Machine-learning estimates, not calculations

When a complex of Nb in place of one C atom and the Si vacancy in 3C-SiC is calculated with estimated HSE06 (remark: shallow levels aren't counted), the +1/0 thermodynamic level (from VBM) is 1.05 eV.